| crystal | symmetry | case | theory | remark | result |
|---|---|---|---|---|---|
| In6Se7 | P21/m, No. 11 | selenium-site rubidium (Rb_Se) | ML-HSE06 | further charges may be stable | transition level above valence band (+1/0) 0.3 eV |
| Ba3AlSbN2 | Pnma, No. 62 | (121) slab | ML-r2SCAN+rVV10 | - | ionization energy 2.6 eV |
| CdSe(11-20) (P63mc)/SnO2(110) (P42/mnm) junction, fit 2 | - | - | ML-r2SCAN+rVV10 with HSE06 band edges | - | valence offset (film less substrate) 2.1 eV |
| SrIr2As2 | P3221, No. 154 | iridium vacancy (V_Ir), in the growth that favours it most | ML-r2SCAN+rVV10 with HSE06 band edges | further charges may be stable | formation energy with Fermi level in mid gap 1.0 eV |
| UO2(HSO4)2 | P21/c | neutral O vacancy, O-rich | ML-HSE06 | - | formation energy 1.8 eV |
| Y2CuCoS6 | P21/c, No. 14 | - | ML-r2SCAN+U and HSE06 | - | electronic permittivity 12 |
| CoSi2(111) (Fm-3m)/ZnO(11-20) (P63mc) interface | - | - | ML-r2SCAN+rVV10 with HSE06 band edges | this method failed a lab check | electron barrier -0.1 eV |
| 32WO3·26BaO·22TiO2·20HfO2 glass | - | - | ML-r2SCAN with HSE06's shift | a learned potential made the glass; this method failed a lab check | estimated Tauc gap 4.4 eV |
| MgPdPt2 | P4/mmm, No. 123 | - | ML-r²SCAN | - | estimated band gap 0.0 eV |
| GePoO4 | I41/a | neutral O vacancy, O-rich | ML-r²SCAN | - | formation energy 3.5 eV |
| ordered Al0.5Ga0.5PO4 | Pna21, No. 33 | - | ML-r2SCAN+rVV10 | - | electron effective mass 0.6 electron masses |
| KV3O6(SeO3)2 | P63, No. 173 | - | ML-r²SCAN | - | shear modulus 23 GPa |
| Al3O3N | R-3m | Gd on Al's site | ML-r2SCAN with HSE06 band edges | further charges may be stable; 4f levels left out | transition level above valence band (+1/0) 0.9 eV |
| ordered Mg0.75Zn0.25Sc2Se4 | P-4m2, No. 115 | - | ML-r²SCAN | - | shear modulus 25 GPa |
| ZnS0.0625Se0.8125Te0.125/Ga0.875Al0.125P heterostructure, coherently strained to (001)-oriented Si0.5Ge0.5 | - | - | ML-HSE06 with spin–orbit coupling | this method failed a lab check | hole barrier from the first layer into the second -0.2 eV |
| In | R-3m | dilute W solute | ML-r2SCAN+rVV10 | - | heat of solution from its element 3.3 eV |